# Properties predicted by machine learning for known or invented materials (not simulated directly)

Formula, Theory, Remark, Young's modulus [GPa]
amorphous Hf79Ta9Zr6La6 oxide, ML-r²SCAN+rVV10, a learned potential made the glass, 139
"amorphous copper-boron-carbon-hydrogen (40 at.% Cu, 12 at.% B, 10 at.% C and 38 at.% H, density 2.322 g/cm³)", ML-r²SCAN+rVV10, a learned potential made the glass, 149
amorphous Hf29.6Ta2La1.7O66.7, ML-r²SCAN+rVV10, a learned potential made the glass, 143
amorphous Mg47Al35Bi18 oxide, ML-r²SCAN+rVV10, a learned potential made the glass, 105
"amorphous germanium-antimony-tellurium-selenium (23 at.% Ge, 34 at.% Sb, 25 at.% Te and 18 at.% Se)", ML-r²SCAN+rVV10, a learned potential made the glass, 26.3
amorphous Co61P30Ta9, ML-DFT-r2SCAN, a learned potential made the glass; the modulus is about 15% above a fully relaxed glass's, 182
amorphous W17In24Te54S5, ML-r²SCAN+rVV10, a learned potential made the glass, 30.2
amorphous Fe83B9Nb8, ML-DFT-r2SCAN, a learned potential made the glass; the modulus is about 15% above a fully relaxed glass's, 149